Estimated by a model fitted to DFT

ML-predicted r2SCAN+rVV10 run on Cm ScAl3N4(010) [wurtzite (11-20)] on P63/mmc ScAl3C3(0001) finished: work of separation = 2.1 J/m²
ML-predicted r2SCAN+rVV10 run on R-3m RbTbSe2(10-14) on P-4m2 InGaSb2(100) [zincblende (110)] finished: work of separation = 0.4 J/m²
ML-predicted r2SCAN+rVV10 run on film of rhombohedral CdCN2(01-12) on tetragonal Ag2ZnSnS4(001) finished: work of separation = 0.5 J/m²
ML-predicted r2SCAN+rVV10 run on film of orthorhombic Nd2S3(101) on rhombohedral KHoS2(10-14) finished: work of separation = 0.8 J/m²
ML-predicted r2SCAN+rVV10 run on P41212 SiO2(001) on Fm-3m LiBr(100) finished: work of separation = 1 J/m²
ML-predicted r2SCAN+rVV10 run on film of cubic Al(110) on SiO2(100) [P4_12_12] (remark: this method failed a lab check: work of separation) finished: work of separation = 2.5 J/m²
ML-predicted r2SCAN+rVV10 run on film of orthorhombic SrZrO3(001) on tetragonal LaOF(100) finished: work of separation = 1.4 J/m²
ML-predicted r2SCAN+rVV10 run on film of orthorhombic Ti3B4(001) on tetragonal IrO2(110) finished: work of separation = 5.4 J/m²
ML-predicted r2SCAN+rVV10 run on film of tetragonal HfO2(101) on hexagonal K3Bi(0001) finished: work of separation = 0.7 J/m²
ML-predicted r2SCAN+rVV10 run on film of rhombohedral Zr3O(10-11) on orthorhombic CdP2(100) (remark: this method failed a lab check: work of separation) finished: work of separation = 2.2 J/m²
ML-predicted r2SCAN+rVV10 run on film of tetragonal Ni2B(110) on monoclinic Nb6C5(110) finished: work of separation = 4.1 J/m²
ML-predicted r2SCAN+rVV10 run on film of cubic Ni3Si(110) on cubic LaCd(110) finished: work of separation = 3.5 J/m²
ML-predicted r2SCAN+rVV10 run on film of W(110) [Im-3m] on rhombohedral ZnTiO3(10-14) (remark: this method failed a lab check: work of separation) finished: work of separation = 2.2 J/m²
ML-predicted r2SCAN+rVV10 run on film of tetragonal V5Si3(101) on cubic InP(110) (remark: this method failed a lab check: work of separation) finished: work of separation = 2.6 J/m²
ML-predicted r2SCAN+rVV10 run on film of cubic HfRu(110) on cubic SrSe(100) (remark: this method failed a lab check: work of separation) finished: work of separation = 1.1 J/m²
ML-predicted r2SCAN+rVV10 run on film of orthorhombic Ti9Se2(010) on cubic ScSe(100) finished: work of separation = 1.2 J/m²